# Predictions of a model fitted to DFT for materials that may not exist (not calculations)

Formula, Functional, Remark, Static relative permittivity
amorphous Co48La21Si18Cr13 oxide, ML-r²SCAN, a learned potential made the glass, 14.3
amorphous Si59B41 oxynitride with 65% N, ML-r²SCAN, a learned potential made the glass, 5.99
"a-Sb–B–Te (40 at.% Sb, 15 at.% B and 45 at.% Te)", ML-r²SCAN, a learned potential made the glass, 33.0
a-GeZrPbOx (Ge:Zr:Pb = 45:41:14), ML-r²SCAN, a learned potential made the glass, 14.3
"a-Si-Ca-O-N (cation ratio Si:Ca = 81:19, N/(N+O) = 0.05)", ML-r²SCAN, a learned potential made the glass, 5.79
"a-Ge–Sb–S (49 at.% Ge, 17 at.% Sb and 34 at.% S)", ML-r²SCAN, a learned potential made the glass, 23.3
amorphous Ta46Y23Al18B13 oxide, ML-r²SCAN, a learned potential made the glass, 14.9
amorphous Mg46W34Ti20 oxide, ML-r²SCAN, a learned potential made the glass, 13.3